Approximate values from a learned model for real and hypothetical materials (not calculations)

At the ML-DFT-r2SCAN level, monoclinic Ga4Zn2Ca3 [C2/m] shows a figure of merit ρλ along the optimal transport axis of 16.4 ×10⁻¹⁶ Ω m².
According to ML-DFT-r2SCAN, rhombohedral ZnLu3Ca2 [R-3m] has a figure of merit ρλ along the optimal transport axis of 21.8 ×10⁻¹⁶ Ω m².
At the ML-DFT-r2SCAN level, trigonal Ga2Cr2C [P-3m1] shows a figure of merit ρλ along the optimal transport axis of 13.6 ×10⁻¹⁶ Ω m².
According to ML-DFT-r2SCAN, rhombohedral Y2Ca3Sb3Se7S7 [R-3m] has a figure of merit ρλ along the optimal transport axis of 51.0 ×10⁻¹⁶ Ω m².